Predictions of a model fitted to DFT for materials that may not exist (not calculations)

ML-r²SCAN+D4 run on monoclinic Nb2WO5I6 [C2] finished: rigidity modulus = 13 GPa
ML-r2SCAN meta-GGA run on orthorhombic UGa4ReNi5B4 [Pmmm] finished: rigidity modulus = 99 GPa
ML-r2SCAN meta-GGA run on orthorhombic LiMg2Sc2MnFeS6 [Pmm2] finished: rigidity modulus = 46 GPa
ML-r2SCAN meta-GGA run on La4AsP3 [Pm] finished: rigidity modulus = 41 GPa